Neural-network predictions.

silver aluminum oxide (AgAlO2) (Pna21), S_{O} defect | ML-r2SCAN with HSE06 band edges (remark: further charges may be stable) | transition level ε(+/0) measured from the VBM: 0.59 eV
lanthanum hafnium oxynitride (LaHfO2N) (I212121), v_{O} defect | ML-hybrid DFT (HSE06) (remark: further charges may be stable) | transition level ε(+/0) measured from the VBM: 2.63 eV
BeCdSn2As4 (I-4), Cd vacancy | ML-hybrid DFT (HSE06) (remark: further charges may be stable) | transition level ε(+/0) measured from the VBM: 0.22 eV
ordered Mg0.2Cd0.8S (I-4), Al_{Mg} defect | ML-r2SCAN+rVV10 with HSE06 band edges (remark: further charges may be stable) | transition level ε(+/0) measured from the VBM: 2.54 eV
Bi2Mg2Eu (P-3m1), v_{Mg} defect | ML-DD-RSH-CAM (remark: further charges may be stable) | transition level ε(+/0) measured from the VBM: 0.01 eV
Al4Sc7Y21As32 (F-43m), As_{Al} defect | ML-r2SCAN+rVV10 with HSE06 band edges (remark: further charges may be stable) | transition level ε(+/0) measured from the VBM: 0.41 eV
KGe3As3 (Pnma), v_{K} defect | ML-r2SCAN with HSE06 band edges (remark: further charges may be stable) | transition level ε(+/0) measured from the VBM: 0.01 eV
SnPtSe (Pca21), N_{Se} defect | ML-hybrid DFT (HSE06) (remark: further charges may be stable) | transition level ε(+/0) measured from the VBM: 0.10 eV
Ba3As6O6N8 (P-3), O vacancy | ML-hybrid DFT (HSE06) (remark: further charges may be stable) | transition level ε(+/0) measured from the VBM: 0.93 eV
AlLiFr2P2 (Ibam), P_{Li} defect | ML-r2SCAN+rVV10 with HSE06 band edges (remark: further charges may be stable) | transition level ε(+/0) measured from the VBM: 0.91 eV
HfRaO3 (C2/c), v_{O} defect | ML-hybrid DFT (HSE06) (remark: further charges may be stable) | transition level ε(+/0) measured from the VBM: 4.14 eV
Mg5SeS4 (C2/m), Se on Mg's site | ML-DD-RSH-CAM (remark: further charges may be stable) | transition level ε(+/0) measured from the VBM: 1.09 eV
MoMgCa2O6 (Fm-3m), v_{O} defect | ML-r2SCAN with HSE06 band edges (remark: further charges may be stable) | transition level ε(+/0) measured from the VBM: 3.41 eV
MgCu2SiTe3S (Cm), Al_{Mg} defect | ML-r2SCAN+rVV10 with HSE06 band edges (remark: further charges may be stable) | transition level ε(+/0) measured from the VBM: 1.39 eV
Cd7CaO8 (P3m1), Cd_{i} defect | ML-hybrid DFT (HSE06) (remark: further charges may be stable) | transition level ε(+/0) measured from the VBM: 1.54 eV
Mo3CrY5O16 (I4/mmm), Mo_{i} defect | ML-r2SCAN with HSE06 band edges (remark: further charges may be stable) | transition level ε(+/0) measured from the VBM: 1.45 eV